Within ML-r²SCAN, the (001) surface of V3BiBr (P21/m) is found to have a H adsorption energy (r2SCAN) of -0.06 eV. Within ML-RPBE, a Fe₄VTiSi₂(111) slab (P4/mmm, no. 123) is found to have a H adsorption energy (RPBE) of -0.75 eV. a Ti₂La₄O(001) slab (I4/mmm, no. 139) was studied in ML-RPBE, where its N adsorption energy (RPBE) equals -2.25 eV. Within ML-BEEF-vdW, on RPBE's structures, the (20-21) surface of Pd3MgSb2 (P6/mmm) is found to have an E_ads of CH₃ (BEEF-vdW) of 0.81 eV. Within an ML model of the study of adsorption in HSE06+D4 (starting from r2SCAN's structures), a RbCoAs(001) slab (P4/nmm, no. 129) is found to have an oxygen adsorption energy E_ads at the HSE06-D4 level of 0.06 eV. The (10-1) surface of YNi2Sn2 (C2/m) was studied in an ML model of the study of adsorption in HSE06+D4 (starting from r2SCAN's structures), where its nitrogen adsorption energy E_ads at the HSE06-D4 level equals -0.35 eV. Within ML-RPBE, a Pt₈Ag₈GaAl(011̄1) slab (P3̄m1, no. 164) is found to have an energy of adsorption of OH (GGA-RPBE) of -0.06 eV. Within ML-r²SCAN, a Zn₃Cu₂Sc₃(112̄1) slab (P6̄2m, no. 189) is found to have a H adsorption energy (r2SCAN) of -0.93 eV. Within an ML model of the study of adsorption in HSE06+D4 (starting from r2SCAN's structures), a GaAu₂In(101̄2) slab (P6₃/mmc, no. 194) is found to have an adsorption energy E_ads of H₂O calculated using HSE06 with the D4 dispersion correction of -0.56 eV. an Al₂Pt₄GeSi₂(010) slab (Cmcm, no. 63) was studied in ML-r²SCAN, where its O adsorption energy (r2SCAN) equals -0.10 eV. Within ML-RPBE, a BV₃O₉(100) slab (C2/c, no. 15) is found to have an energy of adsorption of CH₃ (GGA-RPBE) of 0.49 eV. a Gd₁₂Te₇AsIr₄(211) slab (P4/mbm, no. 127) was studied in ML-RPBE, where its N adsorption energy (RPBE) equals -1.25 eV. Within ML-RPBE, a ZrAsMn₂(101̄1) slab (P6₃/m, no. 176) is found to have an O adsorption energy (RPBE) of -2.09 eV. Within ML-r²SCAN, an AlGa₄Co(321) slab (I4/mcm, no. 140) is found to have a CO adsorption energy (r2SCAN) of -1.66 eV. a CuNiBa₆(101̄0) slab (P3̄1c, no. 163) was studied in an ML model of the study of adsorption in HSE06 (starting from r2SCAN's structures), where its HSE06 adsorption energy of H equals -0.64 eV. Within ML-RPBE, a LaLi₂Ge₂(112) slab (I4/mmm, no. 139) is found to have a N adsorption energy (RPBE) of -0.11 eV. Within ML-RPBE, a Mn₃Nb₃C(311) slab (Fd3̄m, no. 227) is found to have an energy of adsorption of OH (GGA-RPBE) of -1.85 eV. a ZnGa₄Ir₂Co₃(101̄4) slab (R3̄m, no. 166) was studied in ML-RPBE, where its O adsorption energy (RPBE) equals 0.30 eV. Within ML-RPBE, a W₃Cu₂NbMn₃CsO₁₆(201̄) slab (C2/c, no. 15) is found to have a N adsorption energy (RPBE) of 1.67 eV. Within ML-RPBE, a Pd₂GeP(100) slab (Pnma, no. 62) is found to have an O adsorption energy (RPBE) of 0.39 eV. The (110) surface of Rh5Sc3 (Pbam) was studied in an ML model of the study of adsorption in HSE06+D4 (starting from r2SCAN+rVV10's structures), where its oxygen adsorption energy E_ads at the HSE06-D4 level equals -1.57 eV. Within ML-RPBE, a NbF(010) slab (Cmcm, no. 63) is found to have a H adsorption energy (RPBE) of -0.01 eV. Within ML-RPBE, a Ga₂Nb₃Si₂B₂(100) slab (Cm, no. 8) is found to have a H adsorption energy (RPBE) of -0.26 eV. Within ML-RPBE, a Ti₅Sc₂Hf₃N₁₀(311) slab (C2/m, no. 12) is found to have a N adsorption energy (RPBE) of 0.78 eV. a NiLa₂Ge₃(100) slab (Pmm2, no. 25) was studied in an ML model of the study of adsorption in HSE06 (starting from r2SCAN's structures), where its HSE06 adsorption energy of Cl equals -2.40 eV. Within ML-r²SCAN, the (103) surface of Sr2Co2Si3Ni2 (Imma) is found to have a CH₃ adsorption energy (r2SCAN) of 0.19 eV. Within ML-RPBE, a Rh₅FeNb₂B₂(100) slab (P4/mbm, no. 127) is found to have an energy of adsorption of OH (GGA-RPBE) of -1.29 eV. Within an ML model of the study of adsorption in HSE06+D4 (starting from r2SCAN+rVV10's structures), a PdBaSi₃(110) slab (I4mm, no. 107) is found to have a carbon adsorption energy E_ads at the HSE06-D4 level of 2.87 eV. Within ML-RPBE, a Zr₈OC₂(100) slab (C2/m, no. 12) is found to have a H adsorption energy (RPBE) of -1.17 eV. Within ML-RPBE, a B₄NiC₅(101̄10) slab (R3̄m, no. 166) is found to have a H adsorption energy (RPBE) of -0.67 eV. a Ni₉Ti₂Sc(110) slab (P4/mmm, no. 123) was studied in ML-RPBE, where its H adsorption energy (RPBE) equals -0.76 eV. Within ML-r²SCAN, a Rh₄ZrSr₂(121) slab (Pmm2, no. 25) is found to have a S adsorption energy (r2SCAN) of -3.09 eV.